Properties predicted by machine learning for known or invented materials (not first-principles results)

monoclinic Cs3(SeAg)Se in P21/c, No. 14 was studied in ML-hybrid DFT (HSE06), where its predicted electronic band gap equals 2.59 eV.
orthorhombic Al4SiGe4 in Pnnm, No. 58 (at 300 kelvin) was studied in ML-DFT (r2SCAN), where its lattice thermal conductivity κl in the absence of isotopic disorder equals 9.2 W/m-K.
cubic Pd21InBe20 in Pm-3m, No. 221 was studied in ML-DFT (r2SCAN) (remark: without LO-TO splitting), where its highest phonon wavenumber at q = 0 (without LO–TO splitting) equals 522 cm^-1.
Within ML-DFT (r2SCAN), hexagonal Sc3Fe4B7P2 in P-6m2, No. 187 is found to have a predicted electronic band gap of 0.00 eV.